Values estimated by a neural network for known or invented materials (not first-principles results).

ML-r2SCAN meta-GGA run on ordered UCd1.5Hg1.5O6 in Cm finished: constant-volume specific heat capacity at 298 K = 0.259 J/g·K
ML-r2SCAN meta-GGA run on Hg2Sn6Am6CaO24 in Cmc21 finished: constant-volume specific heat capacity at 298 K = 0.274 J/g·K
ML-r2SCAN meta-GGA run on IrAl2O5 in P3m1 finished: constant-volume specific heat capacity at 298 K = 0.413 J/g·K
ML-r2SCAN+rVV10 run on Re2SbS3 in P21/m finished: constant-volume specific heat capacity at 298 K = 0.224 J/g·K
ML-r2SCAN meta-GGA run on Zr3NiSe6 in P-31c finished: constant-volume specific heat capacity at 298 K = 0.295 J/g·K
ML-r2SCAN meta-GGA run on CsSiH3 in Pnma finished: constant-volume specific heat capacity at 298 K = 0.438 J/g·K
ML-r2SCAN+rVV10 run on Ru2Se3O in P3m1 finished: constant-volume specific heat capacity at 298 K = 0.292 J/g·K
ML-r2SCAN+rVV10 run on MnZn4Te4S in P-3m1 finished: constant-volume specific heat capacity at 298 K = 0.278 J/g·K
ML-r2SCAN meta-GGA run on Rh4AuLiO8 in F-43m finished: constant-volume specific heat capacity at 298 K = 0.353 J/g·K
ML-r2SCAN+rVV10 run on ZnHg2TeS2 in Cmc21 finished: constant-volume specific heat capacity at 298 K = 0.215 J/g·K
ML-r2SCAN meta-GGA run on Rh3Pt12Ru3Ta in Immm finished: constant-volume specific heat capacity at 298 K = 0.146 J/g·K
ML-r2SCAN meta-GGA run on FeRhTiO6 in P312 finished: constant-volume specific heat capacity at 298 K = 0.563 J/g·K
ML-r2SCAN+rVV10 run on Ba6OSe2S3 in C2/m finished: constant-volume specific heat capacity at 298 K = 0.263 J/g·K
ML-r2SCAN meta-GGA run on FeCo4NiS8 in R3m finished: constant-volume specific heat capacity at 298 K = 0.499 J/g·K
ML-r2SCAN meta-GGA run on ruthenium diselenide in Pnnm finished: constant-volume specific heat capacity at 298 K = 0.264 J/g·K
ML-r2SCAN meta-GGA run on Mg2InGaN4 in Pmn21 finished: constant-volume specific heat capacity at 298 K = 0.503 J/g·K
ML-r2SCAN+rVV10 run on PdPS4 in Pm finished: constant-volume specific heat capacity at 298 K = 0.486 J/g·K
ML-r2SCAN meta-GGA run on Rh2LaB2O in I4/mmm finished: constant-volume specific heat capacity at 298 K = 0.319 J/g·K
ML-r2SCAN meta-GGA run on NiNb4P in P-3m1 finished: constant-volume specific heat capacity at 298 K = 0.294 J/g·K
ML-r2SCAN+rVV10 run on MnSiBi2Se2 in P21 finished: constant-volume specific heat capacity at 298 K = 0.216 J/g·K
ML-r2SCAN meta-GGA run on ScK4SbO6 in C2 finished: constant-volume specific heat capacity at 298 K = 0.597 J/g·K
ML-r2SCAN+rVV10 run on AgScBaSe3 in Pnma finished: constant-volume specific heat capacity at 298 K = 0.273 J/g·K
ML-r2SCAN+rVV10 run on ZnCu2GeTe3S in Cm finished: constant-volume specific heat capacity at 298 K = 0.279 J/g·K
ML-r2SCAN meta-GGA run on Ba2Sb15O32 in R-3 finished: constant-volume specific heat capacity at 298 K = 0.366 J/g·K
ML-r2SCAN meta-GGA run on B4MgSi3O13 in P63 finished: constant-volume specific heat capacity at 298 K = 0.793 J/g·K
ML-r2SCAN+rVV10 run on arsenic in R-3m finished: constant-volume specific heat capacity at 298 K = 0.318 J/g·K
ML-r2SCAN meta-GGA run on MoRaO4 in Pmmm finished: constant-volume specific heat capacity at 298 K = 0.306 J/g·K
ML-r2SCAN+rVV10 run on GaSi4B2H4Cl3 in C2/c finished: constant-volume specific heat capacity at 298 K = 0.720 J/g·K
ML-r2SCAN+U run on GaFeZnTe4 in Imma finished: constant-volume specific heat capacity at 298 K = 0.242 J/g·K
ML-r2SCAN meta-GGA run on VCuSeS in R3m finished: constant-volume specific heat capacity at 298 K = 0.405 J/g·K
ML-r2SCAN meta-GGA run on BiLa3B4O12 in R32 finished: constant-volume specific heat capacity at 298 K = 0.395 J/g·K
ML-r2SCAN meta-GGA run on yttrium oxyselenide in P-3m1 finished: constant-volume specific heat capacity at 298 K = 0.370 J/g·K